These calculated values have been blurred a little, so none is exact

The Nb_Hf-Y_Hf complex in monoclinic HfO2 was studied in approximate HSE06, where its energy of the 0/-1 transition above the valence band top equals 3.97 eV. Within approximate HSE06, a vacant N site in wurtzite AlN (remark: at or just beyond a band edge in HSE06) is found to have a -2/-3 ionization level above the VBM of 5.85 eV. A pair made of a C-site vacancy and a vanadium-on-Si substitution in 4H-SiC in #186 was studied in approximate HSE06, where its transition level above valence band (+2/+1) equals 0.21 eV. Within approximate HSE06, the S-on-O substitution next to one C atom in place of a host O atom in α-quartz SiO2 (remark: C_O–S_O(-1) has rearranged away from the named sites) is found to have a 0/-1 charge-state transition energy above the VBM of 5.2 eV.